ScMg2H7 [P41212]
functional: ML-DFT (r2SCAN)
effective mass of holes: 1.25 m₀